None of the values below was calculated or measured; each is a machine-learned estimate of what the named method would yield. Some random noise has been added.

ML-predicted r2SCAN+rVV10 puts the film-substrate work of separation (including relaxation, with the impurity remaining on the surface where it is more stable) for Au(111) on NbC(110) (rock salt structure) with 5.0 O atoms per square nanometre trapped beneath the film (remark: this method has passed no lab check, and failed one on pairs that react) at about 1.0 J/m².
For Ni(111) on Hf-ended SrHfO3(010) (orthorhombic perovskite structure) with 13.0 atoms/nm² of Cl where the two meet (remark: not checked against measurements), the interfacial work of separation (both surfaces relaxed, impurity retained by the one that binds it more strongly) at the ML-predicted r2SCAN level of theory is 0.4 J/m2.
The short answer is that the ML-predicted r2SCAN impurity-modified work of separation for the Fe(110)/MoB(112) (α-MoB structure) junction incorporating 10.4 atoms/nm² of P (remark: not checked against measurements) is 2.29 J/m².
Applied to ZnO(10-10) (wurtzite structure) covered first with 2.71 ML of N and then with Bi(0001) (remark: this method failed a lab check: a work of adhesion's change between two substrates), ML-predicted r2SCAN+rVV10 gives the relaxed work of separation (cost per unit area of detaching the film, with the impurity on the more favourable face) as 0.5 J/m².
Evaluating the separation energy per unit area (after relaxation, impurity kept on the side that minimizes the energy) for the interface between Mo(110) and Si-ended FeSi-type CoSi(111) containing O at an areal density of 13.1 nm^-2 (remark: not checked against measurements) with ML-predicted r2SCAN gives 1.0 J/m².
In the case of PtCoO2(01-12) (delafossite structure) coated with Ag(111), with F impurities at 5.8e14 cm⁻² at the boundary (remark: this method has passed no lab check, and failed one on pairs that react), the relaxed work of separation (impurity left on the energetically preferred surface) from ML-predicted r2SCAN+rVV10 is 1.73 J/m².
The value we adopt for the ML-predicted r2SCAN+rVV10 relaxed separation work of the Ir(001)/lithium metasilicate-type Li2SiO3(100) boundary decorated with 14.1 Zr atoms per square nanometre (remark: this method failed a lab check: a work of adhesion's change between two substrates) is 1.3 J/m².
We consider Al(001)/B-ended AlB2(0001) (aluminium diboride structure) with 5.4 F atoms per square nanometre between film and substrate (remark: this method has passed no lab check, and failed one on pairs that react), for which the ML-predicted r2SCAN+rVV10 interfacial work of separation is 1.9 J/m2.
Checked the ML-predicted r2SCAN work of adhesion (energy per area to part the interface into relaxed surfaces, leaving the impurity where the energy is lower) for a film of Cr(110) on N-ended ε-TaN-type TaN(11-21) with an amount of Cl equivalent to 0.50 ML at the interface (remark: not checked against measurements) and got 0.1 J/m2.
The predicted interfacial work of separation for the Rh(111)/rutile-type MgF2(101) interface after the addition of 3.9 atoms of Al per square nanometre (remark: not checked against measurements), using ML-predicted r2SCAN, is about 0.4 J/m2.
Based on ML-predicted r2SCAN+rVV10, the relaxed adhesion energy (work per area to split the interface, minimized over which surface keeps the impurity) for the K(110)/Ta2C(01-11) (anti-CdI2 structure) boundary decorated with 13.1 atoms of H per square nanometre (remark: this method has passed no lab check, and failed one on pairs that react) is estimated at 1.39 J/m².
The ML-predicted r2SCAN+rVV10 data give the relaxed adhesion energy (work per area to split the interface, minimized over which surface keeps the impurity) for the NiAl(110)/FeB-type TiB(101) interface after the addition of Cl impurities at 1.0e15 cm⁻² (remark: this method has passed no lab check, and failed one on pairs that react) as about 0.77 J/m2.
For the interfacial work of separation for the NiAl(110)/rock salt-type TaN(110) interface after the addition of 6.1 atoms of C per square nanometre (remark: this method has passed no lab check, and failed one on pairs that react), the ML-predicted r2SCAN+rVV10 value is 3.24 J/m2.
For reference, the ML-predicted r2SCAN impurity-modified work of separation for a layer of Au(001) on a substrate of rock salt-type MgO(001) with an amount of S equivalent to 0.80 ML sandwiched between them (remark: not checked against measurements) is 0.36 J/m².
